Estimated by a model fitted to DFT

Formula; Method; Remark; Ideal work of separation [J m-2]
Pd₄S(001)/hexagonal BN(0001) interface; surrogate r2SCAN+rVV10; this method failed a lab check: work of separation; 0.76
Pm-3n V3Ge(110) on Pbam PbZrO3(100); surrogate r2SCAN+rVV10; this method failed a lab check: work of separation; 2.62
Ta₂N(112̄1̄)/BeO(101̄0) interface; surrogate r2SCAN+rVV10; this method failed a lab check: work of separation; 1.61
AlN(101̄0)/GaTe(201̄) interface; surrogate r2SCAN+rVV10; -; 0.35
TiAl(101) coating on Si₃N₄(0001) (β-silicon nitride type); surrogate r2SCAN+rVV10; this method failed its lab check; 2.93
I4/mcm Ta5Si3(110) on Fm-3m SrF2(110); surrogate r2SCAN+rVV10; this method failed a lab check: work of separation; 1.02
La(111) coating on TiO₂(101) (rutile type); surrogate r2SCAN+rVV10; this method failed a lab check: a work of adhesion's change between two substrates; 2.17
Fm-3m VH2(110) on P4/nmm AgLaOS(001); surrogate r2SCAN+rVV10; this method failed a lab check: work of separation; 1.55
Cu₆Sn₅(110)/Nb₂B₃(111) interface; surrogate r2SCAN+rVV10; -; 2.75
Ti(0001) on MgAl2O4(001) (spinel structure); surrogate r2SCAN+rVV10; this method failed a lab check: a work of adhesion's change between two substrates; 1.57
WO₃(001)/Bi₂Te₃(0001) interface; surrogate r2SCAN+rVV10; -; 0.23
BaMg₂P₂(0001)/SiO₂(110) (I4̄2d) interface; surrogate r2SCAN+rVV10; -; 1.91
CuAu(101) coating on rhombohedral trifluoride-type AlF₃(101̄0); surrogate r2SCAN+rVV10; this method failed a lab check: a work of adhesion's change between two substrates; 0.3
Pt(111)/Na(100) interface; surrogate r2SCAN+rVV10; -; 2.05
Zr(0001) on Zr-ended SrZrO3(010) (orthorhombic perovskite structure); surrogate r2SCAN+rVV10; this method failed a lab check: a work of adhesion's change between two substrates; 2.06
YCuO₂(112̄0)/NaBr(100) interface; surrogate r2SCAN+rVV10; -; 0.57
Co₂MnSn(111)/Tc(0001) interface; surrogate r2SCAN+rVV10; -; 4.7
TaO₂(101)/MgAl₂C₂(0001) interface; surrogate r2SCAN+rVV10; this method failed a lab check: work of separation; 1.8
P-3m1 PtSe2(0001) on Pm-3m MgPd(111); surrogate r2SCAN+rVV10; -; 1.31
Ta₂Ni(110)/TaAs(001) interface; surrogate r2SCAN+rVV10; -; 5.24
HoRh(111)/LiPd(0001) interface; surrogate r2SCAN+rVV10; -; 2.89
Ca₂AsI(101̄1)/GdTaO₄(010) interface; surrogate r2SCAN+rVV10; -; 0.55
NbIr₃(100)/RbCl(110) interface; surrogate r2SCAN+rVV10; this method failed a lab check: work of separation; 0.61
Zr₃O(112̄3)/CoSi(100) interface; surrogate r2SCAN+rVV10; -; 4.14
SmRh(110)/LaS(100) interface; surrogate r2SCAN+rVV10; -; 1.51
Ta(110) coating on SiC(112̄0) (4H type); surrogate r2SCAN+rVV10; this method failed its lab check; 4.25
PtAs₂(110)/ZnGa₂O₄(110) interface; surrogate r2SCAN+rVV10; -; 1.44
β-W(111)/TiGa₃(112) interface; surrogate r2SCAN+rVV10; -; 4.34
PrPt₂(111)/RuAl₂(001) interface; surrogate r2SCAN+rVV10; this method failed a lab check: work of separation; 3.06
I4/mmm HfH2(101) on C2/m TaSb2(001); surrogate r2SCAN+rVV10; -; 2.49
CoSi₂(111)/Li(110) interface; surrogate r2SCAN+rVV10; -; 2.34
Pnma BaI2(001) on Cmc21 Al4CO4(110); surrogate r2SCAN+rVV10; -; 0.64